Machine-learning estimates, not calculations

monoclinic HfO2 (space group P21/c), As on Hf's site next to a vacancy of Hf | ML-HSE06 hybrid DFT | pair binding energy (neutral pair from neutral constituents, > 0 is attractive) 2.46 eV